Rough figures, taken from calculations and perturbed at random.

Our approximate r²SCAN+rVV10 with HSE06 band edges estimate of the barrier height for electrons going from Mo0.75W0.25Se2 to WTe2 for the WTe2/W0.25Mo0.75Se2 vdW heterojunction is -0.1 eV.
The approximate HSE06 prediction for the binding energy (neutral pair from neutral constituents, positive if bound) of the Al(B)-Mg(B) complex in h-BN (P6_3/mmc) (remark: Al_B–Mg_B(0) has rearranged away from the named sites) is about -0.2 eV.
The approximate r²SCAN (Ansatz, on VASP's structure, k points: 4) data give the change in electron Schottky barrier height for the Ga_Si defect coordinated to 2 Ge and 2 Si at site 2 in plane 2 of Si0.5Ge0.5/a-Ni0.50(Si,Ge)0.50 junction sample 1 as about 0.25 eV.
With the approximate r2SCAN functional, the substitutional impurity energy on the arsenic site in the second atomic plane of Al0.5Ga0.5As, referenced to the principal interface site for Al0.5Ga0.5As on (001) GaAs with Se substitution for As at the interface (1.56×10¹⁴ cm⁻²) works out to about -0.04 eV.
With exchange and correlation described by approximate r2SCAN, the highest transition-state energy among solute hops for diffusion of Ni-site Ti via Ni vacancies in Ni is 0.45 eV.
Estimated energy per unit area to separate the interface into unrelaxed slabs for the W (100)–1L TiS3 interface (remark: the sheet didn't stay whole) (approximate r²SCAN+rVV10): about 5.30 J m-2.
System: Fe(i) diffusion in Ga2O3 (C2/m, β-phase, q = +2, unpaired electrons: 4); functional: approximate r2SCAN; upper limit on E_mig for (2 0 -1) in-plane diffusion: about 0.6 eV.
Our approximate HSE06 + SOC estimate of the barrier height for holes going from Al0.8125Ga0.1875As to Al0.4375Ga0.5625As for the Ga0.1875Al0.8125As/Ga0.5625Al0.4375As heterojunction, pseudomorphic on GaAs(001) is about -0.1 eV.
The entry for diffusion of Si-site O via Si vacancies in SiC (P6_3mc, 4H, q = 0, unpaired electrons: 2) (remark: In r2SCAN the search met a form with two or more host atoms on other elements' sites, 5.6 eV under the path's top; The r2SCAN search in 96 sites also met a path whose top is at only about 6.6 eV; If the spin changes on the way, to 0 unpaired electrons, the barrier in r2SCAN could be as low as 5.44 eV; If the spin changes on the way, to 0 unpaired electrons, the barrier in HSE06 could be as low as 5.82 eV, or lower if opposite spins part; In r2SCAN, in the smaller cell, this record's own spin lies at only 6.23 eV at the highest saddle of the path with 0 unpaired electrons) records the approximate r2SCAN highest transition-state energy among solute hops as 6.94 eV.
Entry for Al on Zn's site next to a vacancy of O in InGaZnO4 (P2/m, an ordered alloy): approximate HSE06 binding energy (neutral pair from neutral constituents, positive if bound) = -0.24 eV.
Q: What is the approximate r²SCAN+rVV10 with HSE06 band edges hole injection barrier for Pnma NiGe(101) on Fm-3m Na2O(111) (remark: this method failed a lab check: a barrier's change between two metals on one substrate)? A: about 2.03 eV.
If you need the electron injection barrier for TiCr2 on an InGaP2 (110) substrate (remark: this method failed its lab check), approximate r²SCAN with HSE06 band edges gives about 1.0 eV.
For reference, the approximate HSE06 binding energy (neutral pair from neutral constituents, positive if bound) for the Ca(Zr)-Ca(Zr) complex in monoclinic ZrO2 (remark: the host may rearrange around Ca_Zr–Ca_Zr(0); the host may rearrange around Ca_Zr(0)) is 0.7 eV.
If you need the segregation energy E_seg from the GaAs interior for Cu as an interstitial at the interface of Al0.25Ga0.75As on GaAs(001) (0.78×10¹⁴ per cm²), approximate r2SCAN gives about 0.0 eV.
Density functional theory with approximate HSE06 puts the metastable (−1/−2) level relative to the valence band maximum for the B(Mg)-N(O) complex in MgO at about 6.07 eV.
